Estimates for ideal, clean interfaces

| Compound | Theory | Remark | Interfacial work of separation [J m-2] |
|---|---|---|---|
| chalcopyrite CuInTe2(110) covered by tetragonal HfSiS(001) | ML-r2SCAN+rVV10 | this method failed a lab check: work of separation | 0.23 |
| monoclinic Y2MoO6(010) covered by tetragonal TiGa3(112) | ML-r2SCAN+rVV10 | this method failed a lab check: work of separation | 1.76 |
| cubic NiAl(110) covered by orthorhombic ZrTe5(010) | ML-r2SCAN+rVV10 | - | 0.82 |
| orthorhombic CaCl2(100) covered by cubic GaSb(110) | ML-r2SCAN+rVV10 | - | 0.21 |
| trigonal Ti6O(10-10) covered by hexagonal Ta2GaC(0001) | ML-r2SCAN+rVV10 | - | 4.36 |
| cubic AlAs(110) covered by cubic HfRu(111) | ML-r2SCAN+rVV10 | this method failed a lab check: work of separation | 2.98 |
| rhombohedral Sb2TeSe2(0001) covered by α-W(110) | ML-r2SCAN+rVV10 | this method failed a lab check: work of separation | 2.27 |
| orthorhombic ScSi(111) covered by L12 VIr3(100) | ML-r2SCAN+rVV10 | - | 4.68 |
| cubic BaF2(110) covered by monoclinic Ni5Ge3(100) | ML-r2SCAN+rVV10 | this method failed a lab check: work of separation | 0.55 |
| Zr(0001) on HfC(110) (rock salt structure) | ML-r2SCAN+rVV10 | this method has passed no lab check, and failed one on pairs that react | 4.78 |
| orthorhombic HfSi(001) covered by cubic MgAg(110) | ML-r2SCAN+rVV10 | - | 2.2 |
| cubic Ba3SnO(100) covered by bcc V(110) | ML-r2SCAN+rVV10 | - | 2.03 |
| I4/mmm La2BiO2(101) on F-43m ZnS(110) | ML-r2SCAN+rVV10 | this method failed a lab check: work of separation | 0.72 |
| Fm-3m SrSe(100) on Fm-3m Li2Se(111) | ML-r2SCAN+rVV10 | - | 0.39 |
| P63/mmc Pm(0001) on P42/mnm CrO2(110) | ML-r2SCAN+rVV10 | - | 3.83 |
| Pm-3m ZrRh3(111) on Pm-3m HoMg(110) | ML-r2SCAN+rVV10 | - | 3.47 |
| monoclinic TaSe3(001) covered by cubic LaMg(110) | ML-r2SCAN+rVV10 | - | 2.02 |
| orthorhombic BeSiN2(010) covered by β′-TaRu(101) | ML-r2SCAN+rVV10 | this method failed a lab check: work of separation | 2.74 |
| tetragonal Ba2PbO4(110) covered by rutile RuO2(110) | ML-r2SCAN+rVV10 | this method failed a lab check: work of separation | 1.63 |
| cubic GaAs(100) covered by fcc Au(100) | ML-r2SCAN+rVV10 | this method failed a lab check: work of separation | 1.62 |
| monoclinic Ga4GeO8(001) covered by tetragonal AuI(001) | ML-r2SCAN+rVV10 | - | 0.29 |
| tetragonal Cr5B3(101) covered by L12 NbRh3(100) | ML-r2SCAN+rVV10 | - | 5.54 |
| rhombohedral Bi4Se3(0001) covered by η′-Cu6Sn5(001) | ML-r2SCAN+rVV10 | - | 0.74 |
| orthorhombic Ca3SiO(110) covered by trigonal Co2AlSi2(0001) | ML-r2SCAN+rVV10 | this method failed a lab check: work of separation | 1.95 |